Properties predicted by machine learning:

1. Zn4NiS5 (space group C2): ML-vdW-DF-cx estimated band gap 0.20 eV
2. CaBe8P6 (space group P2/m): ML-r2SCAN meta-GGA estimated band gap 0.71 eV